Surrogate-model predictions for possibly hypothetical materials.

| Compound | Method | Remark | Formation energy [eV/atom] |
|---|---|---|---|
| Si₂₆.₇Nb₈.₄O₄₆.₁N₁₈.₈ glass | ML-r²SCAN | a learned potential made the glass | -2.25 |
| amorphous As16Sb8Te53Se23 | ML-r2SCAN+D3 | a learned potential made the glass | 0.06 |
| amorphous Ge45As29Se16Te10 | ML-r2SCAN+D3 | a learned potential made the glass | 0.03 |
| Se-Si-Sb-Te-Ge glass (31 at.% Si, 14 at.% Sb, 12 at.% Te and 5 at.% Ge, balance Se) | ML-r2SCAN+D3 | a learned potential made the glass | -0.15 |
| yttrium scandium silicon oxide glass (Y₀.₄₂Sc₀.₃₅Si₀.₂₃O₁.₆₁₅) | ML-r²SCAN | a learned potential made the glass | -3.47 |
| silicon magnesium aluminum oxide glass (Si₀.₅₁Mg₀.₂₇Al₀.₂₂O₁.₆₂) | ML-r²SCAN | a learned potential made the glass | -2.96 |
| amorphous As11Se89 | ML-r2SCAN+D3 | a learned potential made the glass | 0.07 |
| S-Ge-Ga glass (14 at.% Ge and 11 at.% Ga, balance S) | ML-r2SCAN+D3 | a learned potential made the glass | -0.23 |
| amorphous Si44Al43Ti13 oxide | ML-r²SCAN | a learned potential made the glass | -3.02 |
| amorphous Ta60Si40 oxide | ML-r²SCAN | a learned potential made the glass | -2.92 |
| Si-Al-O glass (cation ratio Si:Al = 78:22) | ML-r²SCAN | a learned potential made the glass | -2.93 |
| amorphous As79La21 oxynitride with 24% N | ML-r²SCAN | a learned potential made the glass | -1.85 |
| amorphous As27S6Te67 | ML-r2SCAN+D3 | a learned potential made the glass | 0.11 |
| Si₂₅.₇Al₁₂.₇O₄₃.₇N₁₇.₉ glass | ML-r²SCAN | a learned potential made the glass | -2.35 |
| Si₂₅.₉Al₆Y₅.₆O₄₈.₇N₁₃.₇ glass | ML-r²SCAN | a learned potential made the glass | -2.60 |
| Si₂₈.₃Ta₅.₄O₅₉N₇.₃ glass | ML-r²SCAN | a learned potential made the glass | -2.65 |
| Sr₁₉.₆Si₁₉.₁Al₃.₈O₄₅.₄N₁₂.₁ glass | ML-r²SCAN | a learned potential made the glass | -2.74 |
| Se-Si-Sb-Ga glass (31 at.% Si, 19 at.% Sb and 10 at.% Ga, balance Se) | ML-r2SCAN+D3 | a learned potential made the glass | -0.18 |
| Mg₂₅.₆Al₁₇.₅Sr₇O₃₁.₉N₁₈ glass | ML-r²SCAN | a learned potential made the glass | -2.20 |
| Se-Si-Ge glass (8 at.% Si and 5 at.% Ge, balance Se) | ML-r2SCAN+D3 | a learned potential made the glass | -0.07 |
| Se-Si-Te-Sb glass (24 at.% Si, 17 at.% Te and 12 at.% Sb, balance Se) | ML-r2SCAN+D3 | a learned potential made the glass | -0.26 |
| Te-Sb-As glass (35 at.% Sb and 6 at.% As, balance Te) | ML-r2SCAN+D3 | a learned potential made the glass | 0.01 |
| amorphous Y49Si25Mg17La9 oxide | ML-r²SCAN | a learned potential made the glass | -3.44 |
| Se-Ge-Si glass (31 at.% Ge and 20 at.% Si, balance Se) | ML-r2SCAN+D3 | a learned potential made the glass | -0.15 |